ML estimates (not first-principles results):

a-Y25Hf7.3Sc6.2O61.5 by ML-r²SCAN (remark: a learned potential made the glass) => static k value 19
Ba2InAgAsSe6 in P1, selenium monovacancy (V_Se) by ML-DD-RSH-CAM (remark: further charges may be stable) => ε(−1/0) − Ev 1.4 eV
Cr4Sb2O9 in C2/c, (3 1 0) surface plane by ML-r2SCAN+U => ionisation energy 5.0 eV
C16H30CrO4P2 in P-1 by ML-r2SCAN+rVV10 => enthalpy of formation -0.3 eV/atom